Estimates, from a fitted model

At ambient conditions the ML-estimated volume per atom of Y2Si0.7Ge0.3O5 is 13.57 Å^3.
At ambient conditions the ML-estimated longitudinal sound velocity of CoTe is 4198 m/s.
At ambient conditions the ML-estimated enthalpy of formation ΔH_f of OsIr3 is 0.04 eV per atom.
At ambient conditions the ML-estimated elastic constant c11 of YMn6In4Ge2 is 130 GPa.
At ambient conditions the ML-estimated enthalpy of formation ΔH_f of Fe3InS3 is -0.42 eV per atom.
At ambient conditions the ML-estimated Young's modulus of Ta3GeN is 274 gigapascals.
At ambient conditions the ML-estimated bandgap of Cs2Ga1.9B0.1Se5 is 2.27 electron volts.
At ambient conditions the ML-estimated bandgap of In0.75Al0.25Sb is 1.10 electron volts.
At ambient conditions the ML-estimated enthalpy of formation ΔH_f of TaAl1.03Cu0.97 is -0.36 eV per atom.
At ambient conditions the ML-estimated Debye temperature of Mo5P0.3B2.7 [I4/mcm, #140] is 530 kelvins.
At ambient conditions the ML-estimated shear modulus of Si0.11Ge0.89 is 44.4 GPa.
At ambient conditions the ML-estimated bandgap of PbZn6Se10 is 0.64 electron volts.